Estimates, from a fitted model

# ML-estimated Debye temperature [kelvins]; ML-estimated bulk modulus [GPa]
Li3Ni2PO6 [C2/m] = 610 106
Ni2Ag3PS11 = 250 37.4
H0.49LiZn0.51 = 410 33.2
BaAl9Pd2 = 390 82
Mn2.15Rh2Co3C2 = 360 198
BiF2 = 220 63
Cs0.89Fe1.2Ru2.8Sb12.02 = 260 88
Eu2S3 [R-3c, #167] = 260 78
Pr2Co3Si5 = 470 128
Nd3In4Cu4 = 250 73
MgS2In = 290 49.7
Ta0.33Fe0.22Al0.3375Si0.1125 = 410 189
Tm0.147Pr0.833Sb0.81Te1.21 = 220 60
Zn0.4Cu1.6 [Pm-3m, #221] = 330 130
PtSb1.57Sn0.43 = 250 130
CePtP = 250 114
BaP3Pd = 300 68
SrIrGe [P63/mmc, #194] = 210 67
YPbCuO4 = 340 112
Be2SiSe4 = 330 65
Pd3Sn0.08Sb6.92 = 230 94
RbAlS2 [R-3m] = 210 21.7
Yb3Sc2Al3O12 = 570 176
Ag5C6O6 = 240 38.8
PrFeGe3 = 300 94
Hg0.45Cd0.55Se [F-43m] = 160 51
Tb2Pd3P5 = 320 127
Yb3Fe2 = 170 43.7
Fe0.38Ni0.62Sb3 [Im-3, #204] = 260 84
Gd0.13Lu0.87Mn6Sn6 = 310 68
KCo3Ir4O12 = 400 215
Sr2FeReO6 = 400 174